Compound, Space group, System, Theory, Remark, Result
AgNbO3/K0.5Ag0.5NbO3 on SrTiO3(001), -, -, an ML model of a dielectric-dependent hybrid + spin-orbit coupling, this method failed a lab check, conduction band offset of K0.5Ag0.5NbO3 with respect to AgNbO3 0.01 eV
MgIr2Si, Cmcm, (130) surface, ML-r²SCAN, -, E_surf 1.68 J/m2
"In–Ge–Se glass (6 at.% In, 12 at.% Ge and 82 at.% Se)", -, -, ML-r2SCAN+rVV10, a learned potential made the glass, formation energy E_f -0.10 eV atom⁻¹
Sr7CaCu4Bi4, Cmm2, -, ML-r2SCAN+rVV10, -, hole eff. mass 0.74 mₑ
magnesioferrite (magnesium ferrite), -, "(310) surface, from the bulk band edges", ML-r2SCAN+U, -, ionisation energy 6.27 eV
BiGaO3(010) with a Pd(111) overlayer, -, -, ML-r2SCAN+rVV10, this method failed a lab check, interface separation energy 0.77 J/m2
"Ga-Al-O-N glass (cation ratio Ga:Al = 81:19, N/(N+O) = 0.39)", -, -, ML-r²SCAN, a learned potential made the glass, energy of formation -1.76 eV atom⁻¹
NaAgAu5, I-4m2, -, ML-r²SCAN, -, shear modulus 25.4 GPa
BaSrCu2Se2F2, P4mm, -, ML-r²SCAN, -, high-frequency dielectric constant 5.46
NbPd3(001) with a SrNb4O6(001) overlayer, -, -, ML-r2SCAN+rVV10, this method failed a lab check, interface separation energy 2.36 J/m2
"Ga–Ge–Se glass (4 at.% Ga, 22 at.% Ge and 74 at.% Se)", -, -, ML-r2SCAN+rVV10, a learned potential made the glass, mass per unit volume 4.19 g/cm3
"Ge–Se–S glass (27 at.% Ge, 55 at.% Se and 18 at.% S)", -, -, ML-r2SCAN+rVV10, a learned potential made the glass, mass per unit volume 3.74 g/cm3
CrAgSb8W7Se18, P1, at 300 K, ML-r²SCAN, -, phonon thermal conductivity of the isotopically pure crystal 2.72 W/m-K
amorphous Ge4Te96, -, -, ML-r2SCAN+rVV10, a learned potential made the glass, mass per unit volume 5.71 g/cm3
CuZn(110) bonded to brookite-structured TiO2(110), -, -, ML-r2SCAN+rVV10, this method failed a lab check, work of interfacial separation per unit area 0.74 J/m2
Be2Si2AsP3, C2, point defect O_{P}, ML-HSE06, further charges may be stable, acceptor ionization energy (0/1-) 1.42 eV
Ba24Mn7GaO40, I-4m2, -, ML-HSE06, -, estimated bandgap energy 1.93 eV
ZrSiS contact to monolayer PbI2, -, -, ML-r2SCAN+rVV10 with HSE06 band edges, this method failed a lab check, n-type Schottky barrier 0.59 eV
K2AcBiSe4, P2/m, -, ML-r2SCAN+rVV10, -, electron effective mass 0.35 mₑ
PdCu, R-3m, -, ML-r²SCAN, -, shear modulus 59 GPa
Ni(111) bonded to Pd2Si(11−21), -, -, ML-r2SCAN+rVV10, this method failed a lab check, work of interfacial separation per unit area 3.62 J/m2
BeGeN2, Pna21, at T = 300 K, ML-r²SCAN, -, phonon thermal conductivity of the isotopically pure crystal 79 W/m-K
"glassy Ni–B (72 at.% Ni and 28 at.% B, mass density 3.122 g cm⁻³)", -, -, ML-r2SCAN+rVV10, a learned potential made the glass, Young's modulus E 311 GPa
MgCo2B2, Fddd, "neutral point defect V_{B}, B-rich", ML-r²SCAN, -, defect formation enthalpy ΔHf 1.91 eV
Au3PtIn, P-1, (110) surface, ML-r²SCAN, -, electron work function 4.79 eV
AuSn4(001)/BaB2Se6(001), -, -, ML-r2SCAN+rVV10 with HSE06 band edges, this method failed a lab check, n-type Schottky barrier 1.05 eV
Sc6Pd5Pt, Immm, (001) surface, ML-r²SCAN, -, E_surf 1.34 J/m2
amorphous Sn25Te51Se24, -, -, ML-r2SCAN+rVV10, a learned potential made the glass, formation energy E_f -0.08 eV atom⁻¹
Sc2GeTe4, C2/m, (001) surface, ML-r²SCAN, -, E_surf 0.20 J/m2
SeTiGe, Pnma, "neutral point defect V_{Se}, Se-rich", ML-r²SCAN, -, defect formation enthalpy ΔHf 3.22 eV
H-doped Ni at 450 K, -, -, ML-r²SCAN, -, GB segregation free energy -0.31 eV
In0.0625Al0.25Ga0.6875As/MgS interface on a (001) GaAs substrate, -, -, ML-HSE06 + spin-orbit coupling, this method failed a lab check, conduction band offset of MgS with respect to In0.0625Al0.25Ga0.6875As 0.35 eV